Surrogate-model predictions

Within estimated r²SCAN+rVV10, β-Co(100) grown on tetragonal BaS₃(001) (remark: this method failed a lab check: work of separation) is found to have a work of separation (WoS) of 2.8 J/m^2.
Within estimated r²SCAN+rVV10, Cd(0001) on SiO2(111) (α-cristobalite structure) (remark: this method failed a lab check: a work of adhesion's change between two substrates) is found to have an interfacial cleavage energy of 0.38 J/m^2.